Estimated by a model fitted to DFT

ML-estimated r2SCAN+rVV10 gives the cubic ScPt3(100)/cubic KCl(100) interface (remark: this method failed a lab check: work of separation) an interfacial work of separation of 0.49 J/m2.
ML-estimated r2SCAN+rVV10 predicts that the marcasite-type CuSe2(101)/hexagonal Ti(0001) interface has an interfacial work of separation of 4.16 J/m2.
ML-estimated r2SCAN+rVV10 gives the cubic SrHg(100)/hexagonal Zr5Si3(10-10) interface an interfacial work of separation of 2.2 J/m2.
ML-estimated r2SCAN+rVV10 gives Ba(110) on Na2O(110) (antifluorite structure) (remark: this method failed a lab check: a work of adhesion's change between two substrates) an interfacial work of separation of 0.83 J/m2.
ML-estimated r2SCAN+rVV10 gives the tetragonal Co2B(101)/Pu2C3-type Y2C3(110) interface an interfacial work of separation of 2.88 J/m2.
ML-estimated r2SCAN+rVV10 predicts that the cubic HfRu(100)/rhombohedral BiI3(0001) interface (remark: this method failed a lab check: work of separation) has an interfacial work of separation of 1.74 J/m2.
ML-estimated r2SCAN+rVV10 gives Cmcm VB(111) on P63/mmc Zn(0001) an interfacial work of separation of 2.58 J/m2.
ML-estimated r2SCAN+rVV10 predicts that the B2 HoRh(110)/rhombohedral YOF(01-12) interface (remark: this method failed a lab check: work of separation) has an interfacial work of separation of 1.14 J/m2.
ML-estimated r2SCAN+rVV10 gives the cubic Nb3Al2C(110)/orthorhombic ScAlN2(110) [wurtzite (10-10)] interface (remark: this method failed a lab check: work of separation) an interfacial work of separation of 2.72 J/m2.
ML-estimated r2SCAN+rVV10 gives the hexagonal NbSi2(10-10)/ε-Cu15Si4(110) interface an interfacial work of separation of 3.68 J/m2.
ML-estimated r2SCAN+rVV10 predicts that I4/mmm La2BiO2(101) on Pmmn CuTe(001) has an interfacial work of separation of 0.75 J/m2.
ML-estimated r2SCAN+rVV10 gives a Pd(001) coating on LiYF4(101) (remark: this method failed a lab check: a work of adhesion's change between two substrates) an interfacial work of separation of 0.53 J/m2.
ML-estimated r2SCAN+rVV10 predicts that the CsCl-type TmTl(100)/cubic LaMg(100) interface has an interfacial work of separation of 2.08 J/m2.
ML-estimated r2SCAN+rVV10 gives a NiAl(110) coating on layered boron nitride-type BN(0001) (remark: this method failed its lab check) an interfacial work of separation of 0.32 J/m2.
ML-estimated r2SCAN+rVV10 predicts that the trigonal TiSe2(0001)/tetragonal Mo3B2(110) interface has an interfacial work of separation of 2.27 J/m2.
ML-estimated r2SCAN+rVV10 predicts that the A15 Cr3Si(100)/cubic Fe(100) interface has an interfacial work of separation of 4.47 J/m2.